Output of a DFT surrogate for possibly hypothetical materials

1. Ti3Zn2MgO8 (C2/m): ML-r²SCAN+U G 73 GPa
2. Si–Mg–Ti–O glass (18.8 at.% Si, 17.2 at.% Mg, 3.1 at.% Ti and 60.9 at.% O): an ML model of a learned potential density (d) 2.65 g/cm³
3. Ni3Ti on amorphous Al2O3 with 4.5 O/nm² between them: ML-DFT-r2SCAN (remark: a learned potential made the glass) work of separation with slabs frozen at the interface geometry 2.96 J/m2
4. α-CaF2(110) contacted by cubic Nb3Pt(100): ML-r²SCAN+rVV10 with HSE06 band edges (remark: this method failed a lab check) Schottky barrier to the conduction band 2.78 eV
5. Be2CaN2 (I4/mcm): ML-DFT-r2SCAN estimated E_gap 2.76 eV
6. LaHfMg5Mn2 (Fd-3m): ML-DFT-r2SCAN room-temperature resistivity 73 micro-ohm cm
7. amorphous In52Sn29Al12Ga7 oxide: ML-r²SCAN+rVV10 (remark: a learned potential made the glass) mass per unit volume 6.35 g/cm³
8. La5O2NS4 (C2/m), F on the S site (FS): ML-DFT-HSE06 (remark: further charges may be stable) (+/0) thermodynamic transition level above the valence band edge 2.21 eV
9. tetragonal MnIr(110) with an orthorhombic ScAlN2(110) [wurtzite (10-10)] overlayer: ML-r²SCAN+rVV10 (remark: this method failed a lab check) work of separation 2.77 J/m2
10. PdCaF4 (I4/mcm), Pd/Ca site exchange, charge: 0: ML-DFT-r2SCAN total energy change on exchanging the positions of two nearby atoms 2.06 eV
11. amorphous Ti74La26 oxide: ML-r²SCAN+rVV10 (remark: a learned potential made the glass) mass per unit volume 4.70 g/cm³
12. Mn7ErO12(100) (Im-3): ML-DFT-r2SCAN vacuum work function 4.41 eV
13. Al2Cs2OS3(021) (P-1): ML-DFT-r2SCAN ionization potential (IP) 4.51 eV
14. GaZn(100) (Pnma): an ML model of the study of adsorption in HSE06+D4 (starting from r²SCAN's structures) energy of adsorption of hydrogen from D4-corrected HSE06 0.39 eV
15. Si–Y–O–N glass (38 at.% Si, 1.6 at.% Y, 24.8 at.% O and 35.7 at.% N): ML-r²SCAN+rVV10 (remark: a learned potential made the glass) formation energy per atom -1.78 eV/atom
16. Ra4Pt2ZrTiO12 (P63mc), Na on Ra's site: an ML model of the study of a defect (r²SCAN+rVV10, against HSE06's band edges, with one trapped carrier's self-interaction removed) (remark: further charges may be stable) ΔEf of the defect at midgap under optimal growth conditions for its formation 0.04 eV